Cl<sub>5</sub>NaRbY (C2/c); ML-r2SCAN+rVV10; m<sub>e</sub>*: 1.79 m₀
RuSn<sub>2</sub> (Fm-3m); ML-r²SCAN; ħω_p: 6.26 eV
AgInMgS<sub>3</sub> (Cm); ML-r2SCAN and r2SCAN+rVV10; static relative permittivity: 8.1
a-BiAlYO<sub>x</sub> (Bi:Al:Y = 40:39:21); ML-r2SCAN+rVV10 (remark: a learned potential made the glass); mass density ρ<sub>m</sub>: 6.20 g cm⁻³
BiCuO<sub>2</sub> (P2<sub>1</sub>/m), Sn dopant on a Bi site (Sn<sub>Bi</sub>); ML-r2SCAN+rVV10 with HSE06 band edges (remark: further charges may be stable); (0/1-) CTL above the VBM: 1.26 eV
Cd2CuAg3Sn2Te8 (I-42m); ML-r2SCAN+rVV10; direction-averaged coefficient of linear thermal expansion (CLTE) at 300 K: 6.1 ppm/°C
MgO<sub>4</sub>Sc<sub>2</sub> (Fd-3m), N dopant on an O site (N<sub>O</sub>), at the chemical potential limit most favorable to the defect; ML-r2SCAN with HSE06 band edges (remark: further charges may be stable); defect formation energy E^f for a mid-gap Fermi level: 2.07 eV
K(110) on AlF3(01−12) (rhombohedral trifluoride structure); ML-r2SCAN+rVV10 (remark: this method failed a lab check); reversible work per unit area to separate the interface into two free surfaces: 0.70 J m⁻²
film of PdSi on ZnS(110); ML-r²SCAN; specific interfacial energy: 1.07 J m⁻²
BeS<sub>4</sub>Zn<sub>3</sub> (R3m); ML-r2SCANh; static relative permittivity: 8.1
BaO<sub>8</sub>P<sub>2</sub>Si (C2/m), K dopant on a Ba site (K<sub>Ba</sub>); ML-r2SCAN with HSE06 band edges (remark: further charges may be stable); (0/1-) CTL above the VBM: 1.26 eV
R-3m NaScO2(10-14) on F-43m BAs(111)B; ML-r2SCAN+rVV10 (remark: this method failed a lab check); work per unit area to separate the interface into two free surfaces: 1.25 J m⁻²